Estimated by a model fitted to DFT

When R-3m Bi3Se4(0001) on I4/mmm WSi2(110) is calculated with ML-estimated r2SCAN+rVV10, the separation work is 1.47 J/m².
When LaRh(010) on TiAl(101) is calculated with ML-estimated r2SCAN+rVV10, the separation work is 2.31 J/m².
We ran ML-estimated r2SCAN+rVV10 on SrO(100) on BaSnF6(10-10) and found that its separation work is 0.51 J/m².
When ε-GaSe(0001) on Li2Te(110) is calculated with ML-estimated r2SCAN+rVV10, the separation work is 0.21 J/m².
We ran ML-estimated r2SCAN+rVV10 on PdCoO2(01-15) on LaSeF(0001) (remark: this method failed a lab check: work of separation) and found that its separation work is 1.75 J/m².
We ran ML-estimated r2SCAN+rVV10 on NbIr(110) on ScPt3(110) and found that its separation work is 4.96 J/m².
We ran ML-estimated r2SCAN+rVV10 on Fm-3m Co(111) on Pnma ThS2(100) (remark: this method failed a lab check: work of separation) and found that its separation work is 1.77 J/m².
When WN(10-12) on TaN(10-10) [P-6m2] is calculated with ML-estimated r2SCAN+rVV10, the separation work is 3.7 J/m².
When DyH2(111) on BaSe3(100) is calculated with ML-estimated r2SCAN+rVV10 (remark: this method failed a lab check: work of separation), the separation work is 1.52 J/m².
We ran ML-estimated r2SCAN+rVV10 on DyH2(111) on HgIn(01-12) and found that its separation work is 1.49 J/m².
We ran ML-estimated r2SCAN+rVV10 on RbN3(112) on Cu2CdSiTe4(110) and found that its separation work is 0.48 J/m².
We ran ML-estimated r2SCAN+rVV10 on P-3m1 Sm2O2Se(01-11) on Pnma LaScO3(100) and found that its separation work is 1.2 J/m².
We ran ML-estimated r2SCAN+rVV10 on Zr3AlN(001) on In(110) and found that its separation work is 2.15 J/m².
When Zr(10-10) on Cr2AlC(0001) is calculated with ML-estimated r2SCAN+rVV10, the separation work is 4.42 J/m².
When YZn(100) on TaMoN(001) is calculated with ML-estimated r2SCAN+rVV10, the separation work is 2.46 J/m².
We ran ML-estimated r2SCAN+rVV10 on IrGe4(0001) on Ba3Nb2O8(0001) (remark: this method failed a lab check: work of separation) and found that its separation work is 0.73 J/m².
When YVO4(110) on rhombohedral LaAlO3(11-20) is calculated with ML-estimated r2SCAN+rVV10, the separation work is 1.82 J/m².
We ran ML-estimated r2SCAN+rVV10 on Pm-3m MgAu(111) on P63/mmc Ti2AlC(0001) and found that its separation work is 3.23 J/m².
When Cr(110) on TlSbTe2(0001) is calculated with ML-estimated r2SCAN+rVV10 (remark: this method failed a lab check: work of separation), the separation work is 1.26 J/m².
We ran ML-estimated r2SCAN+rVV10 on Pm-3n V3Ge(111) on Pm-3m LaMg(111) and found that its separation work is 2.52 J/m².
We ran ML-estimated r2SCAN+rVV10 on BiCuS2(100) on Ge(111) and found that its separation work is 1.6 J/m².
When Fe(110) on CaF2(110) is calculated with ML-estimated r2SCAN+rVV10 (remark: this method failed a lab check: work of separation), the separation work is 0.62 J/m².
We ran ML-estimated r2SCAN+rVV10 on Zr9S2(101) on W2C(010) and found that its separation work is 5.01 J/m².
When CaF2(111) on SnTe(111) is calculated with ML-estimated r2SCAN+rVV10, the separation work is 0.2 J/m².